Estimates for ideal, clean interfaces

| formula | theory | remark | work of separation W_sep [J/m^2] |
|---|---|---|---|
| bcc Mo (111)/monoclinic Ni3Sn4 (20-1) interface | estimated r²SCAN+rVV10 | - | 3.36 |
| tetragonal Fe2B (101)/trigonal SrZn2As2 (10-11) interface | estimated r²SCAN+rVV10 | this method failed a lab check: work of separation | 1.6 |
| orthorhombic ScGe2 (021)/fcc Pt (100) interface | estimated r²SCAN+rVV10 | - | 4.08 |
| D022 NbGa3 (101)/tetragonal NbAs (103) interface | estimated r²SCAN+rVV10 | - | 2.13 |
| tetragonal CoGa3 (100)/orthorhombic Ba3P4 (100) interface | estimated r²SCAN+rVV10 | this method failed a lab check: work of separation | 1.66 |
| cubic CoSi2 (110)/cubic NiMnSb (111) interface | estimated r²SCAN+rVV10 | - | 3.23 |
| monoclinic TaSb2 (10-1)/body-centered tetragonal In (110) interface | estimated r²SCAN+rVV10 | - | 0.99 |
| rutile RuO2 (100)/orthorhombic TaNi3 (010) interface | estimated r²SCAN+rVV10 | - | 4.08 |
| scheelite-type ZrGeO4 (001)/tetragonal Ca4Sb2O (001) interface | estimated r²SCAN+rVV10 | - | 0.79 |
| cubic BaF2 (110)/cubic Cs2TeCl6 (110) interface | estimated r²SCAN+rVV10 | - | 0.16 |
| I4/mmm MoSi2(001) on Immm Nb3B4(001) | estimated r²SCAN+rVV10 | - | 4.81 |
| defect chalcopyrite ZnAl2Te4 (100)/tetragonal BiOBr (001) interface | estimated r²SCAN+rVV10 | - | 0.14 |